# Values estimated by a neural network (not simulated directly)

When Hf4N3S in R-3m is calculated with ML-r2SCAN, the spectral position of the reflectivity minimum is 587 nm.
When Y3GaPd4Pt2 in R-3 is calculated with ML-r2SCAN, the spectral position of the reflectivity minimum is 518 nm.
When PdSc2Ti3 in P4/mmm is calculated with ML-r2SCAN, the spectral position of the reflectivity minimum is 423 nm.
We ran ML-r2SCAN on Pt3Pd4Ag8AlLa16 in Cm and found that its spectral position of the reflectivity minimum is 417 nm.
When Sc2Te2Se in Immm is calculated with ML-r2SCAN+rVV10, the spectral position of the reflectivity minimum is 474 nm.
When AlGa2Sc2 in Fdd2 is calculated with ML-r2SCAN, the spectral position of the reflectivity minimum is 430 nm.
We ran ML-r2SCAN+rVV10 on CaSr2Te2 in I-43m and found that its spectral position of the reflectivity minimum is 547 nm.
We ran ML-r2SCAN on Lu6SbP2S3 in C2/m and found that its spectral position of the reflectivity minimum is 632 nm.
When Au10PdBiIn2 in C2/m is calculated with ML-r2SCAN, the spectral position of the reflectivity minimum is 484 nm.
When PdMo3Ti4 in Pmmm is calculated with ML-r2SCAN, the spectral position of the reflectivity minimum is 425 nm.
We ran ML-r2SCAN on RhCaPO in P4/nmm and found that its spectral position of the reflectivity minimum is 516 nm.
When Ag4Rh9Pb24Br5F5 in Pmm2 is calculated with ML-r2SCAN+rVV10, the spectral position of the reflectivity minimum is 517 nm.
When Mg2Sc14AgPd9Au2 in P-1 is calculated with ML-r2SCAN, the spectral position of the reflectivity minimum is 435 nm.
We ran ML-r2SCAN on RhIn3La2 in Pmm2 and found that its spectral position of the reflectivity minimum is 485 nm.
We ran ML-r2SCAN on SrLaPt2Zn2 in P-3m1 and found that its spectral position of the reflectivity minimum is 463 nm.
When Ru4YLa2P3 in P-4m2 is calculated with ML-r2SCAN, the spectral position of the reflectivity minimum is 536 nm.